Estimates, from a fitted model

# ML-estimated lattice parameter a [nm]; ML-estimated Debye temperature [K]
ZrPS (P4/nmm) = 0.376, 440
Na1.6Fe4O7Tl0.4 (P-31m, #162) = 0.589, 440
Rb4Mo21O25 (R-3c, #167) = 0.79, 350
Cu0.29Ag0.71 (Fm-3m, #225) = 0.410, 250
Mo0.768Ti0.032B1.54C0.46 (P6/mmm, #191) = 0.407, 730
Er0.95Gd0.05InPt2 (Fm-3m, #225) = 0.69, 200
CsAuC2N2 (R-3, #148) = 0.74, 130
CoSnTeO6 (P321, #150) = 0.513, 470
NdAu3Ga7 (R-3c, #167) = 0.87, 240
Ca3.63Eu0.37Bi3 (I-43d, #220) = 1.07, 170
W0.65Mo0.35B2 (P63/mmc) = 0.307, 640
SmMn2Si0.98Ge1.02 (I4/mmm, #139) = 0.404, 390
SmAlSn (P6/mmm) = 0.443, 330
Cu3As0.7Sb0.3S4 (I-42m, #121) = 0.545, 320
AuCuNiPd0.95Pt0.05O (Fm-3m) = 0.402, 230
CeGaTl (P-62m, #189) = 0.492, 200